CdS₀.₃₇₅Se₀.₅₆₂₅Te₀.₀₆₂₅/In₀.₃₇₅Al₀.₅Ga₀.₁₂₅As interface on InP(110) by ML-HSE06+SOC => estimated band gap of In₀.₃₇₅Al₀.₅Ga₀.₁₂₅As 1.33 eV
Ba7MnCdCo14Rh7 [Cmmm] by ML-DFT-r2SCAN => DOS at E_F 0.579 per eV per atom
tetragonal Hf₄Ga₂Na [#111] by ML-r2SCAN+rVV10 => C12 51 GPa
cubic Co₄LaSr [#216] by ML-DFT-r2SCAN => spin polarization of the density of states at the Fermi level -70 %